Surrogate-model predictions

{"formula": "4H-SiC", "case": "Sc_Si-N_i complex", "xc": "ML-predicted HSE06", "remark": "shallow levels aren't counted", "(+1/0) level measured from the valence band maximum [eV]": 0.62}